Surrogate-model predictions

Within surrogate r2SCAN+rVV10, the cubic ScPd₃(111)/cubic YZn(110) interface is found to have a W_sep of 3.18 J m-2.
Within surrogate r2SCAN+rVV10, the tetragonal silver gallium sulfide (101)/rhombohedral cuprous chromite (11̄02) interface is found to have a W_sep of 1.18 J m-2.
Within surrogate r2SCAN+rVV10, Pm-3m Ca3SnO(100) on Imm2 SrSi6N8(100) is found to have a W_sep of 2.31 J m-2.
the tetragonal CoPt(101)/cubic LaRh₂(111) interface was studied in surrogate r2SCAN+rVV10, where its W_sep equals 3.22 J m-2.
the hexagonal hafnium(0001)/orthorhombic iron diphosphide (010) interface was studied in surrogate r2SCAN+rVV10 (remark: this method failed a lab check: work of separation), where its W_sep equals 4.09 J m-2.
Within surrogate r2SCAN+rVV10, the orthorhombic palladium monosilicide (101)/hexagonal Sc₅Ge₃(0001) interface is found to have a W_sep of 2.87 J m-2.
Within surrogate r2SCAN+rVV10, the cubic niobium-germanium(110)/cubic lead fluoride (110) interface (remark: this method failed a lab check: work of separation) is found to have a W_sep of 2.03 J m-2.
Within surrogate r2SCAN+rVV10, the trigonal AgScSe₂(0001)/trigonal praseodymium oxysulfide (0001) interface is found to have a W_sep of 0.97 J m-2.